Surrogate-model predictions

Q: What does surrogate HSE06 give for Sn on La's site next to a vacancy of La in rhombohedral LaAlO3 in R-3c (remark: shallow levels aren't counted)?
A: The ε(0/-1) − E_V is 0.56 eV.

Task: estimate the ML-estimated HSE06 result for a nearest-neighbor pair of an Al_i interstitial and an Y atom occupying an Al site in theta-Al2O3 in C2/m (remark: shallow levels aren't counted).
Answer: position of the +3/+2 level above the VBM 4.53 eV

Q: What does ML-predicted HSE06 give for the V_Si-F_i pair in α-quartz SiO2 (remark: shallow levels aren't counted)?
A: The thermodynamic -3/-5 level above the valence band is 6.27 eV.

Task: estimate the estimated HSE06 result for the Al_C-Cl_C complex in 4H-SiC (remark: shallow levels aren't counted).
Answer: location of ε(+1/0) above the valence band edge 2.5 eV

Task: estimate the ML-estimated HSE06 result for the K_Ga-S_N pair in wurtzite GaN in P63mc (remark: shallow levels aren't counted).
Answer: transition level above valence band (0/-1) 1.04 eV

Q: What does estimated HSE06 give for one Be atom in an interstitial position adjacent to Cr at an interstitial site in zinc-blende GaSb in F-43m (remark: shallow levels aren't counted)?
A: The transition level above valence band (+1/0) is 0.4 eV.

Q: What does estimated HSE06 give for a complex of a single F atom replacing S and Sc on the Mo sublattice at nearest-neighbour separation in molybdenite (MoS2) in P63/mmc (remark: shallow levels aren't counted)?
A: The -1/-2 charge-state transition energy above the VBM is 1.2 eV.

Task: estimate the ML-HSE06 result for a Cd_Hf substitution next to Ti replacing a Hf atom in HfO2 in Pca21 (remark: shallow levels aren't counted).
Answer: (-1/-2) level measured from the valence band maximum 1.22 eV

Task: estimate the estimated HSE06 result for the Zn monovacancy next to Al substituting for Zn in zinc-blende ZnSe (remark: shallow levels aren't counted).
Answer: thermodynamic +1/0 level above the valence band 0.33 eV

Task: estimate the ML-predicted HSE06 result for a single P atom replacing O in the first coordination shell of the N_O substitutional defect in crystalline InGaZnO4, with Ga and Zn ordered in rows (remark: shallow levels aren't counted).
Answer: +2/0 level, VBM-referenced 2.23 eV

Task: estimate the ML-HSE06 result for the B_Y substitutional defect and C substituting for Y on neighbouring sites in cubic Y2O3 in Ia-3 (remark: shallow levels aren't counted).
Answer: transition level above valence band (+1/-1) 3.93 eV

Q: What does ML-predicted HSE06 give for P in place of one Si atom paired with substitutional Ta on the Zr sublattice in zircon, ZrSiO4 (remark: shallow levels aren't counted)?
A: The transition level for -2/-3 relative to the VBM is 6.39 eV.

Task: estimate the ML-predicted HSE06 result for the nearest-neighbour pair of an interstitial N atom and one In atom in place of a host Ga atom in zinc-blende GaAs (remark: shallow levels aren't counted).
Answer: ε(+1/0) referenced to the valence band edge 0.29 eV

Task: estimate the ML-HSE06 result for substitutional phosphorus on the nitrogen sublattice paired with tin in place of one silicon atom in β-Si3N4 (remark: shallow levels aren't counted).
Answer: transition level above valence band (+2/0) 1.07 eV

Task: estimate the estimated HSE06 result for B on Hf's site next to a vacancy of Hf in Hf0.5Zr0.5O2 in hafnia's polar orthorhombic form, with Hf and Zr in alternate (001) planes (remark: shallow levels aren't counted).
Answer: -3/-5 charge-state transition energy above the VBM 2.14 eV

Task: estimate the ML-estimated HSE06 result for a nearest-neighbor pair of interstitial F and Si substituting for Ga in zinc-blende GaP (remark: shallow levels aren't counted).
Answer: +2/0 thermodynamic level (from VBM) 0.02 eV